Estimated by a model fitted to DFT

formula & symmetry & case & theory & E_b (I_O⁺³ + La_Hf⁺² -> (I_O-La_Hf)⁺⁵, > 0 is attractive) [eV] \\
\hline
HfO2 & Pca2_1, No. 29 & La-I pair (La_Hf–I_O) & estimated HSE06 & 1.02 \\